| compound | symmetry | system | method | median free path (heat carriers) [nm] |
|---|---|---|---|---|
| Ho2 O12 S3 | #60 | 300 K | ML-r²SCAN | 6.7 |